{"formula": "cubic In5AgS8", "sg": "F-43m, cubic", "case": "sulfur on the indium site", "xc": "ML-r2SCAN with HSE06 band edges", "remark": "further charges may be stable", "transition level ε(+/0) measured from the VBM [eV]": 0.87}
{"formula": "orthorhombic VCu2RbS4", "sg": "Ama2, orthorhombic", "case": "substitutional magnesium impurity at the copper site", "xc": "ML-r2SCAN with HSE06 band edges", "remark": "further charges may be stable", "transition level ε(+/0) measured from the VBM [eV]": 0.99}
{"formula": "cubic MgLi2Si", "sg": "P-43m, cubic", "case": "magnesium self-interstitial", "xc": "ML-HSE06", "remark": "further charges may be stable", "transition level ε(+/0) measured from the VBM [eV]": 0.46}
{"formula": "cubic strontium sulphide", "sg": "Fm-3m, cubic", "case": "substitutional lanthanum impurity at the strontium site", "xc": "ML-r2SCAN with HSE06 band edges", "remark": "further charges may be stable", "transition level ε(+/0) measured from the VBM [eV]": 3.42}
{"formula": "tetragonal HfLiON", "sg": "I41md, tetragonal", "case": "substitutional carbon impurity at the oxygen site", "xc": "ML-HSE06", "remark": "further charges may be stable", "transition level ε(+/0) measured from the VBM [eV]": 1.07}
{"formula": "BeGeAs2", "sg": "I-42d", "case": "As vacancy", "xc": "ML-DD-RSH-CAM", "remark": "further charges may be stable", "transition level ε(+/0) measured from the VBM [eV]": 0.24}
{"formula": "monoclinic Al6ZnGeP8", "sg": "Cm, monoclinic", "case": "zinc self-interstitial", "xc": "ML-r2SCAN with HSE06 band edges", "remark": "further charges may be stable", "transition level ε(+/0) measured from the VBM [eV]": 1.49}
{"formula": "rhombohedral AlMgAsSe", "sg": "R3m, rhombohedral", "case": "selenium monovacancy", "xc": "ML-DD-RSH-CAM", "remark": "further charges may be stable", "transition level ε(+/0) measured from the VBM [eV]": 1.63}
{"formula": "scheelite hafnium germanate", "case": "hafnium monovacancy", "xc": "ML-r2SCAN with HSE06 band edges", "remark": "further charges may be stable", "transition level ε(+/0) measured from the VBM [eV]": 1.41}
{"formula": "triclinic SnInBSe5", "sg": "P-1, triclinic", "case": "tin monovacancy", "xc": "ML-HSE06", "remark": "further charges may be stable", "transition level ε(+/0) measured from the VBM [eV]": 0.42}
{"formula": "Mg2Cd3TeS4", "sg": "I-4m2", "case": "Al on Mg's site", "xc": "ML-HSE06", "remark": "further charges may be stable", "transition level ε(+/0) measured from the VBM [eV]": 1.71}
{"formula": "BaMgTe2", "sg": "Pnma", "case": "F on Te's site", "xc": "ML-r2SCAN+rVV10 with HSE06 band edges", "remark": "further charges may be stable", "transition level ε(+/0) measured from the VBM [eV]": 1.85}
{"formula": "orthorhombic PtO5Se", "sg": "P212121, orthorhombic", "case": "substitutional chlorine impurity at the selenium site", "xc": "ML-HSE06", "remark": "further charges may be stable", "transition level ε(+/0) measured from the VBM [eV]": 1.35}
{"formula": "BaCuSF", "sg": "P4/nmm", "case": "F vacancy", "xc": "ML-DD-RSH-CAM", "remark": "further charges may be stable", "transition level ε(+/0) measured from the VBM [eV]": 2.67}
{"formula": "Al2CS", "sg": "P1", "case": "C vacancy", "xc": "ML-HSE06", "remark": "further charges may be stable", "transition level ε(+/0) measured from the VBM [eV]": 1.79}
{"formula": "triclinic VBiBaO5", "sg": "P-1, triclinic", "case": "oxygen self-interstitial", "xc": "ML-r2SCAN with HSE06 band edges", "remark": "further charges may be stable", "transition level ε(+/0) measured from the VBM [eV]": 0.97}
{"formula": "orthorhombic RuRb3O3", "sg": "Cmcm, orthorhombic", "case": "ruthenium on the rubidium site", "xc": "ML-r2SCAN with HSE06 band edges", "remark": "further charges may be stable", "transition level ε(+/0) measured from the VBM [eV]": 1.08}
{"formula": "triclinic TiZrCa2Si2O10", "sg": "P-1, triclinic", "case": "substitutional niobium impurity at the titanium site", "xc": "ML-r2SCAN with HSE06 band edges", "remark": "further charges may be stable", "transition level ε(+/0) measured from the VBM [eV]": 3.94}
{"formula": "tetragonal BeZn3Te4", "sg": "I-42m, tetragonal", "case": "substitutional aluminum impurity at the zinc site", "xc": "ML-HSE06", "remark": "further charges may be stable", "transition level ε(+/0) measured from the VBM [eV]": 2.37}
{"formula": "cubic barium magnesium tungstate", "sg": "Fm-3m, cubic", "case": "substitutional manganese impurity at the barium site", "xc": "ML-r2SCAN with HSE06 band edges", "remark": "further charges may be stable", "transition level ε(+/0) measured from the VBM [eV]": 1.67}
{"formula": "tetragonal RuPt15Se16", "sg": "P-421m, tetragonal", "case": "ruthenium on the platinum site", "xc": "ML-HSE06", "remark": "further charges may be stable", "transition level ε(+/0) measured from the VBM [eV]": 0.42}
{"formula": "trigonal NbBaSbO6", "sg": "P-31c, trigonal", "case": "substitutional chromium impurity at the niobium site", "xc": "ML-r2SCAN with HSE06 band edges", "remark": "further charges may be stable", "transition level ε(+/0) measured from the VBM [eV]": 1.36}
{"formula": "orthorhombic ZnAg2GeTe4", "sg": "Pnma, orthorhombic", "case": "substitutional titanium impurity at the zinc site", "xc": "ML-r2SCAN+rVV10 with HSE06 band edges", "remark": "further charges may be stable", "transition level ε(+/0) measured from the VBM [eV]": 0.38}
{"formula": "tetragonal SnHg2GeP4", "sg": "I-4, tetragonal", "case": "phosphorus monovacancy", "xc": "ML-r2SCAN with HSE06 band edges", "remark": "further charges may be stable", "transition level ε(+/0) measured from the VBM [eV]": 0.46}